Surrogate-model predictions

formula & symmetry & case & method & result \\
\hline
HfO2 & P21/c & interstitial Fe in the 0 charge state, monoclinic & surrogate HSE06 & migration barrier 2.36 eV \\
wurtzite AlN & P63mc & gallium substituting for aluminum beside a chlorine atom occupying a nitrogen site & surrogate HSE06 & Fermi-level-dependent binding energy at mid-gap 0.13 eV \\